Wherever a method is named below, the value is a machine-learned estimate of what it would give, not a calculation or measurement. Some random noise has been added.

Applied to the 1NN complex of one As atom in place of a host Ge atom with the Nb interstitial in SiGe (F-43m), surrogate HSE06 gives the defect-pair binding energy (all species neutral, positive for attraction) as 0.65 eV.
The association energy (energy released on pairing, with all species neutral) obtained with surrogate HSE06 for the C interstitial immediately neighbouring the Br-on-Ge substitution in germanium is about 1.61 eV.
If you need the interstitial trapping energy (energy before capture minus energy after, neutral charge states throughout) for the C_i defect bound to the vacancy-dopant cluster Zn4V in Si (Fd-3m), surrogate HSE06 gives about 3.7 eV.
At the surrogate HSE06 level, the interstitial trapping energy for the dopant-decorated vacancy InV in germanium after capturing the Co interstitial (remark: all defects neutral) is 2.6 eV.
For a system consisting of vanadium occupying one Ge site in the first coordination shell of the V_Ge defect in SiGe, ordered as zinc blende (the real alloy is random), the surrogate HSE06 binding energy (cost of moving the two defects far apart, all species neutral) is about 2.7 eV.
